Machine-learning estimates, not calculations

We ran ML-predicted r2SCAN+rVV10 on the GaGeTe (0001) (R-3m)/RbHoO2 (10-14) (R-3m) interface and found that its work of separation is 0.31 J m-2.
When RuAl (110) in contact with TiO2 (110) (brookite structure) is calculated with ML-predicted r2SCAN+rVV10 (remark: this method failed a lab check: a work of adhesion's change between two substrates), the work of separation is 1.26 J m-2.
When the CdS (100) (F-43m)/Ba2MgWO6 (100) (Fm-3m) interface is calculated with ML-predicted r2SCAN+rVV10, the work of separation is 1.2 J m-2.
When P-3m1 MgAl2C2(10-11) on I-42d MgGeAs2(110) is calculated with ML-predicted r2SCAN+rVV10, the work of separation is 1 J m-2.